Compound; Functional; Remark; Result
Te₃SeO₈ (001) [P1̄]/AlInAs₂ (112) [P4̄m2] [zincblende (110)]; ML-r2SCAN+rVV10 with HSE06 band edges; -; VBO (Te₃SeO₈ − AlInAs₂) -2.3 eV
Imma Zn2SnO4(001) [spinel (100)] on F-43m CdS(110); ML-r2SCAN+rVV10 with HSE06 band edges; -; VBO (Zn₂SnO₄ − CdS) -0.7 eV
Pnma PrScO3(100) on P-3m1 SnS2(0001), fit 2; ML-r2SCAN+rVV10 with HSE06 band edges; 4f levels left out; VBO (PrScO₃ − SnS₂) 0.3 eV
ZrO₂ (100) [Pca2₁]/Ca₂SiO₄ (100) [Pnma]; ML-r2SCAN+rVV10 with HSE06 band edges; -; VBO (ZrO₂ − Ca₂SiO₄) -0.5 eV
CdZnTe₂ (100) [P4̄m2] [zincblende (110)]/BaZnF₄ (010) [Cmc2₁]; ML-r2SCAN+rVV10 with HSE06 band edges; -; VBO (CdZnTe₂ − BaZnF₄) 4.4 eV
ZnWO₄ (010) [P2/c]/GaSb (110) [F4̄3m]; ML-r2SCAN+rVV10 with HSE06 band edges; -; VBO (ZnWO₄ − GaSb) -3.5 eV
CaF₂ (111) [Fm3̄m]/CuInS₂ (110) [I4̄2d]; ML-r2SCAN+rVV10 with HSE06 band edges; -; VBO (CaF₂ − CuInS₂) -4.8 eV
BaTe₂ (112) [I4/mcm]/InP (110) [F4̄3m]; ML-r2SCAN+rVV10 with HSE06 band edges; -; VBO (BaTe₂ − InP) 0.6 eV
CaF₂ (110) [Fm3̄m]/InP (110) [F4̄3m], lattice match 2; ML-r2SCAN+rVV10 with HSE06 band edges; -; VBO (CaF₂ − InP) -5.1 eV
Rb₂Te (111) [Fm3̄m]/GeTe (111) [Fm3̄m]; ML-r2SCAN+rVV10 with HSE06 band edges; -; VBO (Rb₂Te − GeTe) -1.0 eV
R-3 ZnPdF6(0001) on Pc Ag2ZnSiO4(010); ML-r2SCAN+rVV10 with HSE06 band edges; -; VBO (ZnPdF₆ − Ag₂ZnSiO₄) -2.5 eV
HfSe₃ (001) [P2₁/m]/MgTa₂O₆ (100) [P4₂/mnm]; ML-r2SCAN+rVV10 with HSE06 band edges; -; VBO (HfSe₃ − MgTa₂O₆) 3.1 eV